# ML estimates for known or invented materials

Formula; Symmetry; Case; Theory; Remark; Result
magnesium peroxide; No. 166; -; ML-r²SCAN; -; compression modulus 133 GPa
calcium zirconium oxide; No. 62; point defect Li_Ca; ML-DD-RSH-CAM; further charges may be stable; transition level ε(1+/0) measured from the VBM 1.69 eV
La₈Se₃S₃N₂F₆; No. 8; temperature: 300 K; ML-r²SCAN; -; monoisotopic lattice thermal conductivity 1.86 W/m·K
BaAl₂O(BO₃)₂; No. 155; (0001) surface; ML-r²SCAN; -; surface formation energy 0.86 J/m2
a-Y₀.₆Nb₀.₄O₁.₉ gate dielectric on single-layer MoS₂; -; -; ML-r²SCAN with hybrid band edges; "a learned potential made the glass; this method failed a lab check"; band offset CBM(Y₀.₆Nb₀.₄O₁.₉) − CBM(MoS₂) 2.09 eV
Ga₈CuPd₃Pt₃₂; No. 166; -; ML-r²SCAN; -; formation energy from the elements -0.35 eV per atom
BaRaLiBiSe; No. 194; -; ML-r²SCAN and r²SCAN+rVV10; -; low-frequency dielectric constant 15.8
Mg2SiNb2O9; R3c; (11-20) surface; ML-r²SCAN; -; ionization potential 7.59 eV
AuHf₅; No. 12; (010) surface; ML-r²SCAN; -; vacuum work function 3.98 eV
La₃NaSiS₇; No. 173; -; ML-r²SCAN; -; compression modulus 60 GPa
Li₂S(110) with a cubic LaAlO₃(110) overlayer; -; -; ML-r²SCAN+rVV10 with HSE06 band edges; -; band offset VBM(LaAlO₃) − VBM(Li₂S) -1.47 eV
amorphous SiO₂/HfO₂ gate stack with 50% Be–50% Ga oxide dipole layer; -; -; ML-r²SCAN; "a learned potential made the glass; this method failed a lab check; the HfO2 is largely crystalline"; Vth shift 0.127 V
GaAs0.5Sb0.5/Hg0.4375Mg0.5625Se on GaSb(001); -; -; ML-HSE06 + spin-orbit coupling; this method failed a lab check; band offset VBM(GaAs₀.₅Sb₀.₅) − VBM(Hg₀.₄₃₇₅Mg₀.₅₆₂₅Se) 1.29 eV
Cu₂HgZn₂Ge₂Te₈; No. 81; temperature: 300; ML-r²SCAN; -; average lattice thermal conductivity κL at 300 K without isotope scattering (Boltzmann transport equation, r2SCAN) 2.66 W/m·K
amorphous Zn43Si31In26 oxide; -; -; ML-r²SCAN+rVV10; a learned potential made the glass; formation energy -2.14 eV per atom
Se₄₅Si₃₆Ge₁₉ glass; -; -; ML-r²SCAN+rVV10; a learned potential made the glass; formation energy -0.17 eV per atom
Ga₂H₂As₂O₇; No. 70; -; ML-HSE06; -; predicted electronic band gap 5.53 eV
CdSiTe3; P-31m; -; ML-r²SCAN; -; predicted electronic band gap 0.40 eV
tellurium; No. 229; dilute-limit Si incorporation; ML-r²SCAN; -; solution enthalpy referenced to the pure solute element 0.34 eV
CsMn₃AuTe₄; No. 46; point defect Vac_Cs⁰, Cs-rich limit; ML-r²SCAN+rVV10; -; E_form 3.40 eV
Sr2Cu3; Cmcm; Sr and Cu on each other's sites, charge: 0; ML-r²SCAN; -; ΔE for site exchange of a nearby atom pair 2.44 eV
Fe₈Co₂Zn; No. 12; (201̄) surface; ML-r²SCAN; -; vacuum work function 4.14 eV
Cr₄Si₂O₉; No. 9; -; ML-r²SCAN+U; -; compression modulus 158 GPa
KNbO₂; No. 36; -; ML-r²SCAN; -; shear modulus of elasticity 61 GPa
Fe₁₅Ge₈O₃₆; No. 2; -; ML-r²SCAN+U; without LO-TO splitting; highest optical phonon frequency at Γ 830 cm⁻¹
Ba2Mg11AlFe4; P-62m; -; ML-r²SCAN; -; free-carrier plasma frequency 2.44 eV
potassium tetrafluoroscandate; No. 127; -; ML-r²SCAN; -; formation energy from the elements -3.86 eV per atom
Se₇₅Ge₁₆In₉ glass; -; -; ML-r²SCAN with HSE06's shift; "a learned potential made the glass; this method failed a lab check"; predicted optical band gap Eg from the Tauc plot 1.58 eV
C₀.₈₉H₀.₁₁ glass (3.457 g/cc); -; -; ML-r²SCAN+rVV10; a learned potential made the glass; formation energy 0.52 eV per atom
PbLaY₃Ge₃O₁₃; No. 173; (101̄0) surface, from the bulk band edges; ML-HSE06; -; ionization potential 7.25 eV
B5C2; Cc; -; ML-HSE06 with spin-orbit coupling where it matters, averaged at 300 K, over all directions; -; HSE06 mean hole effective mass mh* 0.69 m₀
Hf₄Sc₃AlIn₄; No. 62; -; ML-r²SCAN; -; free-carrier plasma frequency 2.18 eV